- Pt₂Cu₅Ga (Pbam): ML-r²SCAN interband contribution to ε_2 at 1.25 eV 34.0
- Ca7HfSnB6O20 (R-3): ML-r2SCAN with spin–orbit coupling linear spin-splitting coefficient for holes 0.0000 eV Å
- Sr₂NdCu₂GaO₇ (Ima2): ML-r2SCAN shifted to the HSE06 gap ideal PCE at 0.5 μm absorber thickness (direct transitions only) 2.4 %
- TeS₂ (tellurium disulfide) (C2): ML-r2SCAN+rVV10 shifted to the HSE06 gap ideal PCE at 0.5 μm absorber thickness (direct transitions only) 15.1 %
- CsBaBi2O6 (Fm-3m): ML-r2SCAN+rVV10 ρ_calc 8.07 g cm⁻³
- GaAl3P4 (P-43m): ML-r²SCAN Frohlich coupling strength for holes 0.37
- Ag₂HgSiTe₂Se₂ (C2), substitutional N on the Te site (N_Te), at the chemical potential limit most favorable to the defect: ML-r2SCAN+rVV10 with HSE06 band edges (remark: further charges may be stable) formation energy at the VBM for charge state -1 3.80 eV
- K₃BiP₂S₈ (P2₁/c): ML-HSE estimated smallest valence-to-conduction band separation at the same k-point 3.15 eV
- In₅Ag₂Sn (I4/mcm): ML-r²SCAN DOS at the Fermi level (SOC included) 0.399 per eV per atom
- KPd2Cl5 (Pnma): ML-r2SCAN+rVV10 shifted to the HSE06 gap ideal PCE at 0.5 μm absorber thickness (direct transitions only) 5.9 %
- Ba₃Pd₄In₄ (I4̄3m), neutral vacant Ba site (Va_Ba), Ba-rich chemical potentials: ML-r²SCAN defect formation energy (no ionic relaxation) 2.75 eV
- HfMgGa2TeS8 (P21/m): ML-r2SCAN+rVV10 vibrational free energy at 298 K -5 meV/atom
- KNaBeBr4 (P21/m): ML-r2SCAN+rVV10 shifted to the HSE06 gap α at 589 nm (direct transitions only) 0.0 per μm
- Tl₂Al₂O(GdO₄)₂ (P1̄): ML-r²SCAN energy difference between the first and second conduction bands 1.63 eV
- SrLa₂O₄ (I4/mmm): ML-GW (G0W0 from r2SCAN) estimated smallest same-k valence-to-conduction gap with SOC 4.99 eV
- BaZrV2O8 (P-3): ML-r²SCAN m_e* in the ab plane 1.33 m0